Values estimated by a neural network for real and hypothetical materials (not first-principles results).

ML-r²SCAN run on GeRu7 (Fm-3m), V_Ru⁰, Ru-rich finished: defect formation enthalpy ΔH_f = 1.5 eV
ML-HSE run on RbLiO2 (P21/c), O vacancy (remark: further charges may be stable) finished: (0/+) level relative to the valence band maximum = 0.7 eV
ML-r²SCAN+rVV10 run on P21/m Pt6Si5(001) on F-43m CdS(110), fit 3 (remark: this method failed a lab check) finished: work of separation W_sep = 1.3 J m-2
ML-r²SCAN+rVV10 with HSE06 band edges run on La4Ti3O12(0001) (R-3)/ZrO2(101) (P42/nmc) junction finished: valence-band offset (La4Ti3O12 minus ZrO2) = 0.4 eV